1. Ag3Sn2Si3P6 (I-43m), Ge on P's site: ML-r2SCAN with HSE06 band edges (remark: further charges may be stable) (+1/0) donor level above the valence band 0.0 eV
2. orthorhombic Ba2La2O5 (Ima2), native barium interstitial (Ba_i): ML-r2SCAN with HSE06 band edges (remark: further charges may be stable) (+1/0) donor level above the valence band 3.7 eV
3. cubic ordered In0.875Al0.125P (F-43m), substitutional oxygen on the phosphorus site (O_P): ML-HSE06 hybrid DFT (remark: further charges may be stable) (+1/0) donor level above the valence band 1.2 eV
4. chalcopyrite GeN2Zn, substitutional aluminum on the zinc site (Al_Zn): ML-r2SCAN with HSE06 band edges (remark: further charges may be stable) (+1/0) donor level above the valence band 3.0 eV
5. monoclinic GeO2 (P2_1/c), germanium vacancy (V_Ge): ML-r2SCAN with HSE06 band edges (remark: further charges may be stable) (+1/0) donor level above the valence band 1.3 eV
6. monoclinic MgMoO4 (C2/m), substitutional hydrogen on the oxygen site (H_O): ML-HSE06 hybrid DFT (remark: further charges may be stable) (+1/0) donor level above the valence band 3.5 eV
7. tetragonal Bi2BrHoO4 (P4/mmm), native bismuth interstitial (Bi_i): ML-r2SCAN with HSE06 band edges (remark: further charges may be stable; 4f levels left out) (+1/0) donor level above the valence band 2.3 eV
8. rhombohedral S2Zr (R-3m), interstitial hydrogen atom (H_i): ML-r2SCAN+rVV10 with HSE06 band edges (remark: further charges may be stable) (+1/0) donor level above the valence band 1.6 eV